Q: What does ML-DFT-r2SCAN give for the CdSe (10-10)/PdGa interface?
A: The interface energy is 0.91 J/m².

Q: What does ML-BEEF-vdW, on RPBE's structures give for the (110) surface of Cu6CdGeO8 [F-43m]?
A: The adsorption energy of O by BEEF-vdW is 2.32 eV.

Task: estimate the ML-r2SCAN+rVV10 result for Ga2Ge2SeS [Cm].
Answer: mean lattice thermal conductivity with one isotope of each element at 300 K by the Boltzmann equation in r2SCAN 12.9 W/(m K)

Task: estimate the ML-DFT-r2SCAN result for Au5Ru3 [Cmcm, orthorhombic].
Answer: energy of formation 0.17 eV per atom

Task: estimate the ML-DFT-r2SCAN result for the ZnTe (110)/HfN interface.
Answer: interface energy 1.11 J/m²

Q: What does ML-r2SCAN+rVV10 give for the Be–Y antisite pair in BeY2Se4 [Fd-3m, cubic] (charge: 0)?
A: The energy to exchange two nearby atoms is 1.97 eV.

Task: estimate the ML-r2SCAN+rVV10 result for HgMg2Se3 [Cmc2_1, orthorhombic].
Answer: hole mass 1.30 m_e

Task: estimate the ML-r2SCAN+rVV10 result for Nb3VSe6 [P6322].
Answer: energy of formation -1.09 eV per atom

Task: estimate the ML-r2SCAN with HSE06's shift result for amorphous Se44Si56 (remark: a learned potential made the glass; this method failed a lab check).
Answer: predicted Tauc gap 1.84 eV

Q: What does ML-r2SCAN+rVV10 with HSE06 band edges give for CoAl (110)/La2O3 (0001)?
A: The electron barrier is 2.11 eV.

Task: estimate the ML-r2SCAN+rVV10 result for the PtAl (100)/hexagonal ZnS (10-10) [4H polytype] interface (remark: this method failed a lab check).
Answer: work of separation 1.09 J/m²

Q: What does ML-r2SCAN+rVV10 give for amorphous Se41Te43Zn16 (remark: a learned potential made the glass)?
A: The formation energy is -0.12 eV/atom.

Task: estimate the ML-DFT-HSE06 result for Mg6TeS5 [C2/m, monoclinic].
Answer: predicted band gap 2.77 eV

Task: estimate the ML-r2SCAN+rVV10 with HSE06 band edges result for Ti(0001) on ZrO2(−111) (baddeleyite structure).
Answer: electron barrier 1.03 eV

Task: estimate the ML-DFT-r2SCAN result for Tm(HCO2)3 [R3m].
Answer: hole mass 2.09 m_e

Q: What does ML-r2SCAN with HSE06's shift give for amorphous Si0.61Al0.14Ti0.14P0.11O1.985 (remark: a learned potential made the glass; this method failed a lab check)?
A: The predicted Tauc gap is 4.69 eV.

Q: What does ML-DFT-r2SCAN give for the InAlAs2 (001)/WIr3 interface?
A: The interface energy is 1.30 J/m².

Q: What does ML-r2SCAN+rVV10 give for Ca4Se3S [R3m]?
A: The shear modulus is 5.8 GPa.

Q: What does ML-optB86b-vdW give for NbSc4P5 [P6_3/mmc, hexagonal]?
A: The predicted band gap is 0.00 eV.

Q: What does ML-r2SCAN+rVV10 with HSE06 band edges give for Y(0001) on TiO2(100) (rutile structure)?
A: The electron barrier is 0.32 eV.

Q: What does ML-r2SCAN with HSE06 band edges give for Pt2Si on AlGaN2(0001) (remark: this method failed a lab check)?
A: The electron barrier is 1.88 eV.

Q: What does ML-DFT-r2SCAN give for a neutral K monovacancy (V_K) in TiAlKO4 [P31c, trigonal] (K-rich)?
A: The defect formation energy is 5.65 eV.

Task: estimate the ML-DFT-r2SCAN result for Cu6Ga20Ti15Ba4 [P-3m1, trigonal].
Answer: predicted band gap 0.00 eV

Q: What does ML-r2SCAN+rVV10 give for the AgScO2 (0001)/NbP (001) interface (remark: this method failed a lab check)?
A: The work of separation is 2.77 J/m².